Predictions of a model fitted to DFT for real and hypothetical materials (not simulated directly).

ML-r2SCAN gives Na8Sr intermetallic [No. 139] a ΔHf of 0.0 eV per atom.
ML-r²SCAN+rVV10 predicts that Ni7Sb2F20 [No. 2] has a ΔHf of -2.3 eV per atom.
ML-r2SCAN gives Sc3Pd2Zn intermetallic [No. 123] a ΔHf of -0.8 eV per atom.
ML-r²SCAN+rVV10 gives YAm3N4 [Cmmm] a ΔHf of -1.5 eV per atom.
ML-r²SCAN+rVV10 predicts that Cs2SrBr3Cl [No. 71] has a ΔHf of -2.3 eV per atom.
ML-r²SCAN+rVV10 gives BeCrO3·5H2O [No. 1] a ΔHf of -1.4 eV per atom.
ML-r2SCAN predicts that Ba2Rh2Zn [Immm] has a ΔHf of -0.3 eV per atom.
ML-r2SCAN predicts that Sc8Tl4N6O33 [No. 5] has a ΔHf of -1.8 eV per atom.